Calculated results with some random noise added

We ran approximate HSE06 on Sc on Hf's site next to Ta on Hf's site in HfO2 [Pca21] (remark: some electrons of Sc_Hf–Ta_Hf(-4) may be the host's own; some electrons of Ta_Hf(-3) may be the host's own) and found that its binding energy (positive if they attract) (Sc_Hf(-1) + Ta_Hf(-3) → Sc_Hf–Ta_Hf(-4)) is -0.64 eV.